ML-r2SCAN+rVV10 predicts that a film of NbAs2(20-1) on As2Te3(100) has an interface dipole of 0.59 eV.
ML-r2SCAN+rVV10 gives Fm-3m KCl(110) on I4/mmm Sr4As2O(001) an interface dipole of -0.71 eV.
ML-r2SCAN+rVV10 gives Fd-3m CoCr2O4(111) on Fd-3m MgSc2S4(100), fit 2 an interface dipole of -0.82 eV.
ML-r2SCAN+rVV10 predicts that a film of Cu2ZnGeSe4(001) on Ge2Sb2Te5(0001) has an interface dipole of 0.41 eV.
ML-r2SCAN+rVV10 gives a film of PbBi2S4(001) on ZnO(11-20) an interface dipole of -0.08 eV.
ML-r2SCAN+rVV10 predicts that a film of ZrRh3(111) on BaAgSb(10-12) has an interface dipole of 1.43 eV.
ML-r2SCAN+rVV10 gives a film of RbBr(100) on ZnO(0001)B, coincidence cell 2 an interface dipole of -1.17 eV.
ML-r2SCAN+rVV10 gives a film of SnNb2O6(100) on SrZn2As2(0001) an interface dipole of -0.64 eV.
ML-r2SCAN+rVV10 gives a film of Na2S(110) on Rb2PaF7(001) an interface dipole of 0.28 eV.
ML-r2SCAN+rVV10 gives a film of InGaAs2(001) [zincblende (100)] on Te2O5(001) an interface dipole of -0.68 eV.
ML-r2SCAN+rVV10 gives a film of AuI(001) on AlSb(111)B an interface dipole of -0.71 eV.
ML-r2SCAN+rVV10 gives Fm-3m LaTe(100) on F-43m ZnS(110) an interface dipole of -1.46 eV.
ML-r2SCAN+rVV10 gives a film of Cu(111) on SnO2(110), coincidence cell 3 an interface dipole of -1.27 eV.
ML-r2SCAN+rVV10 gives a film of ZnGeP2(110) on MgO(100) an interface dipole of 0.41 eV.
ML-r2SCAN+rVV10 gives a film of PdS2(001) on GaAs(100), coincidence cell 4 an interface dipole of -0.21 eV.
ML-r2SCAN+rVV10 predicts that P6/mmm YSi2(10-11) on R-3m RbLaO2(10-14) has an interface dipole of 2.77 eV.
ML-r2SCAN+rVV10 predicts that a film of TiGe2(010) on 6H SiC(0001)B has an interface dipole of -0.35 eV.
ML-r2SCAN+rVV10 predicts that a film of Mo2N(001) on RuP2(101) has an interface dipole of -1.24 eV.
ML-r2SCAN+rVV10 gives Pnma ScAlO3(001) on P63mc AlN(10-10) an interface dipole of -0.36 eV.
ML-r2SCAN+rVV10 predicts that a film of Fe(110) on Cu2ZnSnSe4(100) has an interface dipole of 0.01 eV.
ML-r2SCAN+rVV10 gives a film of Ag2F(01-11) on ZnSnAs2(110) an interface dipole of -0.03 eV.
ML-r2SCAN+rVV10 gives a film of TbMg(100) on cubic ZnS(110) an interface dipole of -1.64 eV.
ML-r2SCAN+rVV10 predicts that a film of Ta3N5(001) on tetragonal ZrO2(100) has an interface dipole of 0.45 eV.
ML-r2SCAN+rVV10 predicts that a film of PtGe2(110) on monoclinic Ga2O3(100) has an interface dipole of 0.18 eV.